Approximate values from a learned model for real and hypothetical materials.

| formula | symmetry | theory | remark | result |
|---|---|---|---|---|
| AuCo14 | P42/mnm | ML-r2SCAN | - | interband ε2 (1 eV) 39.7 |
| C8H13F2N3O3P | P21 | ML-r2SCAN+rVV10 shifted to the HSE06 gap | - | refractive index at 589 nm 1.67 |
| CuTiZr | R-3 | ML-r2SCAN | - | vibrational free energy (50 K) 29.0 meV/atom |
| Li8Fe3Si4O15 | Cm | ML-r2SCAN+U | - | lead of parallel spins over the best other order -3 meV per magnetic atom |
| Al3Mg3Na3S13Tb2 | P-1 | ML-r2SCAN | 4f levels left out | predicted gap slope with log volume 1.12 eV |
| Te6ScSe8 | Pca21 | ML-r2SCAN+rVV10 | - | hydrostatic bulk modulus 24 GPa |
| Pt4TaU | P-4 | ML-r2SCAN | - | Poisson ratio 0.351 |
| InO4Tl | P21/c | ML-r2SCAN | - | cohesive energy 3.55 eV/atom |